Crystal  Symmetry  Method  Elastic modulus (E) [GPa]
Cu2V2Mn2TiLi  P1, triclinic  ML-r²SCAN  135
Sn2Al2Ba  C2/m, monoclinic  ML-r²SCAN  55
Y6PTe3S2  C2/m  ML-r²SCAN+rVV10  119
LuHf6ScSi4S4  R-3m  ML-r²SCAN  184
PtRh3Mn4  P4/mmm, tetragonal  ML-r²SCAN  228
ZrO4Se  P21/m, monoclinic  ML-r²SCAN+D4  84
Al2MnGe2  P-3m1, trigonal  ML-r²SCAN  95
Sr2Ag4SnGe3  P-4m2  ML-r²SCAN  60
HfRu3Al2  P4/mmm  ML-r²SCAN  278
Pd8Ni7  Pm-3m  ML-r²SCAN  184
K9MoIr6O21  P21  ML-r²SCAN+rVV10  83
Ho3Mg6Al12Cu  C2/m  ML-r²SCAN  109